Approximate values from a learned model for known or invented materials (not simulated directly):

According to ML-r²SCAN+D3, amorphous As30Si14Te38Se18 (remark: a learned potential made the glass) has an estimated gap without tail states of 1.33 eV.
According to ML-r²SCAN+D3, amorphous GeSiAsSe (atomic ratio Ge:Si:As:Se = 26:11:24:39) (remark: a learned potential made the glass) has an estimated gap without tail states of 1.48 eV.